UO₃ (Cm, #8) / ML-DFT (r2SCAN) / clamped-ion permittivity ε_∞ computed with the r2SCAN functional: 5.28
a-Y₀.₆Si₀.₄O₁.₇ gate dielectric on GaAs / ML-r2SCAN with hybrid band edges (remark: a learned potential made the glass; this method failed a lab check) / E_c(Y₀.₆Si₀.₄O₁.₇) - E_c(GaAs): 2.55 eV
InGaAs (In content 43.75%)/Al₀.₆₂₅Ga₀.₃₇₅As₀.₇₅Sb₀.₂₅ heterojunction (substrate: In₀.₉₃₇₅Ga₀.₀₆₂₅As(001)) / ML-HSE06+SOC (remark: this method failed a lab check) / E_c(Al₀.₆₂₅Ga₀.₃₇₅As₀.₇₅Sb₀.₂₅) - E_c(In₀.₄₃₇₅Ga₀.₅₆₂₅As): 0.83 eV
crystalline TaTc on amorphous ZrO2 with 4.5 O/nm² between them / ML-DFT (r2SCAN) (remark: a learned potential made the glass; this method failed a lab check) / effective work function (EWF): 4.00 eV
fcc Au(111)/cubic ZnAl₂O₄(110) interface, coincidence cell 2 / ML-r2SCAN+rVV10 with HSE06 band edges (remark: this method failed a lab check) / n-type Schottky barrier height: 2.77 eV
amorphous As16Ge17Te67 / an ML model of a learned potential / specific mass: 5.31 g/cc
AgNbO₃/K₀.₅Na₀.₅NbO₃ heterojunction (substrate: KTa₀.₅Nb₀.₅O₃(001)) / an ML model of a dielectric-dependent hybrid+SOC (remark: this method failed a lab check) / E_c(K₀.₅Na₀.₅NbO₃) - E_c(AgNbO₃): 0.08 eV
A15 Mo, dilute Hf impurity / ML-DFT (r2SCAN) / solution energy E_sol (elemental solute reference): -0.06 eV